Estimated by a model fitted to DFT

estimated r2SCAN+rVV10 predicts that P63/mmc Zr(10-10) on C2/c CaAl4O7(110) (remark: this method failed a lab check: work of separation) has a work of separation of 2.33 J/m2.